A fitted model's guesses (not simulated directly).

With ML-r²SCAN, we obtain for In2Mn4ZnC3 (P-4m2) an intraband plasma frequency of 2.64 eV.

Calculations on Ge2N3 (R-3m) with ML-r2SCAN+rVV10, from the Fermi surface yield an average Drude plasma frequency of 3.44 eV.